A fitted model's guesses for possibly hypothetical materials (not simulated directly):

When NaCN in Pmmn, no. 59 (temperature: 300) is calculated with ML-r2SCAN meta-GGA, the directionally averaged lattice thermal conductivity κl at 300 K for a monoisotopic composition (Peierls–Boltzmann equation, r2SCAN) is 3.1 W m⁻¹ K⁻¹.

We ran ML-r2SCAN meta-GGA on DyAl3C3 in Pnma, no. 62 (temperature: 300) and found that its directionally averaged lattice thermal conductivity κl at 300 K for a monoisotopic composition (Peierls–Boltzmann equation, r2SCAN) is 8 W m⁻¹ K⁻¹.

When CaBi2ZrS6 in P21/c is calculated with ML-r2SCAN meta-GGA, the directionally averaged lattice thermal conductivity κl at 300 K for a monoisotopic composition (Peierls–Boltzmann equation, r2SCAN) is 1.2 W m⁻¹ K⁻¹.

We ran ML-r2SCAN+rVV10 on TlSbP2S6 in P21 (at 300 K) and found that its isotopically pure lattice thermal conductivity is 0.6 W m⁻¹ K⁻¹.